Formula; Space group; Theory; ion-clamped dielectric constant
Sr3Li4CaZr8F44; P-1; ML-r2SCAN meta-GGA; 2.33
PrB2O4Cl; P21; ML-r2SCAN meta-GGA; 3.27
LiMn2Si2AuO8; P1; ML-r2SCAN meta-GGA; 3.69
CaC3(BO3)4; P212121; ML-r2SCAN+U and HSE06; 2.38
K2La3NbF15; P21; ML-HSE06 hybrid DFT; 2.36
Ag7InAl8S16; I-4; ML-HSE06 hybrid DFT; 5.39
BaCaS2; Pmm2; ML-r2SCAN and r2SCAN+rVV10; 4.57
Ba3WO6; Fm-3m; ML-r2SCANh; 3.95